Crystal, Theory, Remark, Threshold shift [V]
amorphous SiO2/HfO2 interface modified by an oxide layer of 50 at.% Tc and 50 at.% Zr on a cation basis, ML-DFT-r2SCAN, a learned potential made the glass; this method failed a lab check; the HfO2 is largely crystalline, -0.204
"a-SiO2/(Li,Yb)Ox/a-HfO2 (interlayer with Li:Yb = 50:50 and 3.6×10¹⁴ cations cm⁻²)", ML-DFT-r2SCAN, a learned potential made the glass; this method failed a lab check; the HfO2 is largely crystalline, -0.653
amorphous SiO2/HfO2 with an oxide layer of Po, ML-DFT-r2SCAN, a learned potential made the glass; this method failed a lab check; the HfO2 is largely crystalline, -0.844
amorphous SiO2/HfO2 with an oxide layer of 75% Pm and 25% C, ML-DFT-r2SCAN, a learned potential made the glass; this method failed a lab check; the HfO2 is largely crystalline, -0.511